Formula	Symmetry	Functional	Formation energy [eV atom⁻¹]
Cs6PbSe4	P6_3mc	ML-r2SCAN+rVV10	-1.24
Cr2IrTe6	C2/m	ML-r2SCAN+rVV10	-0.32
Sr4AgF10	R-3m	ML-DFT-r2SCAN	-3.59
Ce2Co17H3	R-3m	ML-DFT-r2SCAN	-0.05
Ta2Nb2V2Mo3	Pmmn	ML-DFT-r2SCAN	-0.10
NiSi2O5	I-4	ML-r2SCAN+U+rVV10	-2.57
Mg6Zr3TeSe11	P2_1	ML-r2SCAN+rVV10	-1.47
ThHfN2Se	P21/m	ML-DFT-r2SCAN	-2.03
SmNiP	P6_3/mmc	ML-DFT-r2SCAN	-1.29
Hf3Ru5Co4Si4	Fm-3m	ML-DFT-r2SCAN	-0.66
CdOsO3	Pm-3m	ML-DFT-PBEsol	-0.94
KTaTe3	P6_3/mmc	ML-r2SCAN+rVV10	-0.65